Approximate values from a learned model for known or invented materials

We ran ML-r²SCAN on Mo2CuSn (Pm) and found that its heat of formation is 0.1 eV atom⁻¹. We ran ML-r²SCAN+rVV10 on amorphous aluminum strontium hafnium zinc oxynitride (Sr/(Al+Sr+Hf+Zn) = 0.17, Hf/(Al+Sr+Hf+Zn) = 0.13, Zn/(Al+Sr+Hf+Zn) = 0.05, N/(N+O) = 0.29) (remark: a learned potential made the glass) and found that its energy of formation is -2.7 eV atom⁻¹. When monolayer HfS2 on Bi(01-12) is calculated with ML-r²SCAN+rVV10, the unrelaxed W$_{sep}$ is 0.3 J/m². We ran ML-HSE06, on the structure from r²SCAN+rVV10 on IrAsSe (Pbca, No. 61) and found that its HSE06 electronic dielectric constant is 14. We ran ML-r²SCAN with hybrid band edges on amorphous Sr0.6B0.4O1.2 on Si (remark: a learned potential made the glass; this method failed a lab check) and found that its conduction band offset (CBO, Sr$_{0.6}$B$_{0.4}$O$_{1.2}$ relative to Si) is 1.6 eV. We ran ML-r²SCAN+rVV10 with HSE06 band edges on Cu$_3$Au (111) bonded to Sr-terminated orthorhombic perovskite-structured strontium hafnate (101) and found that its electron barrier height is 2.8 eV. When ErPt3 on CdTe(001) is calculated with ML-r²SCAN, the interface energy is 0.6 J/m². When SnGe2Te3 (Immm) is calculated with ML-HSE06, the estimated energy gap is 0.2 eV.